Estimates for ideal, clean interfaces

Calculations on I-43d Y2C3(100) on I-42m Cu2CdGeSe4(001) with ML-r2SCAN+rVV10 (remark: this method failed a lab check: work of separation) yield a work of separation of 2.19 J/m2.
Calculations on Im-3m Mo(100) on Ibam Ba2ZnSb2(010) with ML-r2SCAN+rVV10 (remark: this method failed a lab check: work of separation) yield a work of separation of 1.58 J/m2.
Calculations on CuInO2(11-20) (R-3m) deposited on SrS2(112) (I4/mcm) with ML-r2SCAN+rVV10 yield a work of separation of 1.04 J/m2.
With ML-r2SCAN+rVV10, we obtain for Fd-3m NdPt2(100) on Pnma Cr3C2(001) a work of separation of 3.93 J/m2.